Machine-learning estimates, not calculations

When a Nb3Sn (110)/cubic GaN (110) stack is calculated with ML-estimated r2SCAN+rVV10 (remark: this method failed a lab check: work of separation), the ideal work of separation is 3.62 J m-2.

We ran ML-estimated r2SCAN+rVV10 on a Ti (0001)/Rb2S (111) stack (remark: this method failed a lab check: work of separation) and found that its ideal work of separation is 0.69 J m-2.

When a Ba3As2O8 (0001)/MgAl2O4 (111) stack is calculated with ML-estimated r2SCAN+rVV10, the ideal work of separation is 2.25 J m-2.

When Fm-3m Co2FeAl(110) on R-3m CaGa2As2(11-20) is calculated with ML-estimated r2SCAN+rVV10 (remark: this method failed a lab check: work of separation), the ideal work of separation is 2.16 J m-2.

When a film of Ta (110) on Zr-terminated aluminium diboride-structured ZrB2 (0001) is calculated with ML-estimated r2SCAN+rVV10 (remark: this method has passed no lab check, and failed one on pairs that react), the ideal work of separation is 4.6 J m-2.

We ran ML-estimated r2SCAN+rVV10 on R-3m MoB2(10-14) on I4/mmm WSi2(110) and found that its ideal work of separation is 3.35 J m-2.

When a NbRh3 (111)/KMgF3 (110) stack is calculated with ML-estimated r2SCAN+rVV10 (remark: this method failed a lab check: work of separation), the ideal work of separation is 0.74 J m-2.

We ran ML-estimated r2SCAN+rVV10 on Pnma PtSi(101) on Immm Ti3B4(001) and found that its ideal work of separation is 3.6 J m-2.

We ran ML-estimated r2SCAN+rVV10 on a tetragonal MoO2 (101)/Mo5Si3 (101) stack and found that its ideal work of separation is 3.34 J m-2.

When I41/a CaMoO4(001) on Pm-3m RbGeI3(100) is calculated with ML-estimated r2SCAN+rVV10, the ideal work of separation is 0.27 J m-2.

We ran ML-estimated r2SCAN+rVV10 on a V3Ge (111)/Ca3GeO (011) stack (remark: this method failed a lab check: work of separation) and found that its ideal work of separation is 2.66 J m-2.

When I4/mcm Ta5Si3(101) on P-62m Pd2Si(11-21) is calculated with ML-estimated r2SCAN+rVV10, the ideal work of separation is 3.69 J m-2.

When a film of V (110) on B-terminated aluminium diboride-structured AlB2 (0001) is calculated with ML-estimated r2SCAN+rVV10 (remark: this method has passed no lab check, and failed one on pairs that react), the ideal work of separation is 5.61 J m-2.

We ran ML-estimated r2SCAN+rVV10 on a film of Rh (111) on anti-CdI2-structured Ta2C (01−12) (remark: this method has passed no lab check, and failed one on pairs that react) and found that its ideal work of separation is 4.78 J m-2.

When a ZrH2 (112)/Sn (100) stack is calculated with ML-estimated r2SCAN+rVV10, the ideal work of separation is 1.89 J m-2.

We ran ML-estimated r2SCAN+rVV10 on a WTe2 (001)/Tm (10-11) stack and found that its ideal work of separation is 2.02 J m-2.